Approximate values from a learned model (not calculations)

Zn3MnTe4 (P-43m) / ML-r2SCAN+rVV10 (remark: without LO-TO splitting) / highest zone-center phonon 204 cm-1